1. CaIn2Se4 (P4/nbm), interstitial Se, in the growth that favours it most: ML-r²SCAN+rVV10 with HSE06 band edges (remark: further charges may be stable) formation energy with Fermi level at valence band top (charge +2) -0.58 eV
2. monoclinic Sn2VO4F (P21/c): ML-r²SCAN+rVV10 distance to the next conduction band 0.01 eV
3. Ge21H16O (P-1): ML-r²SCAN+rVV10 shifted to the HSE06 gap birefringence at long wavelengths 0.174
4. SrZr6AlGe (Cm): ML-DFT (r2SCAN) absorption of a small sphere in water (700 to 1350 nm) 4.90 μm²/μm³
5. orthorhombic Ti3CrO (Cmcm): ML-DFT (r2SCAN) magnetisation 0.005 T
6. orthorhombic Ga(SH)S (Pna21): ML-DFT (r2SCAN) hole mass (along c) 1.92 m_e
7. orthorhombic Pd3Pt2Al (Cmmm): ML-DFT (r2SCAN) (remark: probably metallic, and in good metals electrons carry most of the heat) minimum lattice thermal conductivity 0.821 W/(m K)
8. orthorhombic ThAu2B2C (Amm2): ML-DFT (r2SCAN) formation energy with spin-orbit coupling -0.45 eV/atom
9. monoclinic Ca3TaAl2N6 (C2/m): ML-DFT (r2SCAN) interband ε2 (0.75 eV) 6.9
10. orthorhombic Ir2Co5Sn (Pbam): ML-DFT (r2SCAN) Young's modulus 218 GPa
11. tetragonal Ti5InGa2 (I4/mcm): ML-DFT (r2SCAN) highest plasma frequency 2.20 eV
12. orthorhombic RhAsO (Pca21): ML-DFT (r2SCAN) distance to the next valence band 0.021 eV
13. monoclinic Ca2CdWO6 (0 1 1) surface (P21/c), from the bulk band edges: ML-hybrid DFT (HSE06) electron affinity 2.50 eV
14. R3c BiFeO3(11-20) on I-42m Cu2ZnGeSe4(001): ML-r²SCAN+rVV10 with HSE06 band edges conduction offset (film less substrate) 0.64 eV
15. hexagonal Ca2Ni3Sn (P63/mmc): ML-DFT (r2SCAN) reflectance (450 nm) 47.1 %
16. tetragonal ordered In0.5Ga0.5P (I-42d), P-on-In antisite defect, at the allowed chemical potentials that minimize its formation energy: ML-r²SCAN with HSE06 band edges (remark: further charges may be stable) formation energy with Fermi level at valence band top (charge +2) 0.05 eV
17. orthorhombic ScPt2Si (Pnma): ML-DFT (r2SCAN) resistivity times mean free path along best axis 19.6 ×10⁻¹⁶ Ω m²
18. Ga2As3Pd5Pt10 (Cm): ML-DFT (r2SCAN) Poisson ratio 0.389
19. Hf2NiPt2CuAl2 (P-4m2): ML-DFT (r2SCAN) resistivity times mean free path along best axis 15.2 ×10⁻¹⁶ Ω m²
20. orthorhombic BaIrGa (Pnma): ML-DFT (r2SCAN) sunlight absorbed by an opaque piece 46.7 %
21. monoclinic Y2RuNi3Tl4 (Cc): ML-DFT (r2SCAN) states at Fermi level 0.561 per eV per atom
22. monoclinic Na2Y3AgSe6 (C2/m): ML-r²SCAN+rVV10 electron density of states mass 1.15 m_e
23. tetragonal SrMgGa3 (I-4m2): ML-DFT (r2SCAN) vibrational free energy (100 K) 22.0 meV/atom
24. tetragonal La2PdGa3Si4 (P-4m2): ML-DFT (r2SCAN) colour CIELAB (L*) 81.6